Machine-learning estimates for possibly hypothetical materials (not first-principles results):

formula, theory, remark, predicted band gap energy by the Tauc method [eV]
amorphous Si67B19Zr14 oxynitride with 12% N, ML-r2SCAN with HSE06's shift, a learned potential made the glass; this method failed a lab check, 5.1
amorphous Ge75B15Ga10 oxide, ML-r2SCAN with HSE06's shift, a learned potential made the glass; this method failed a lab check, 4.9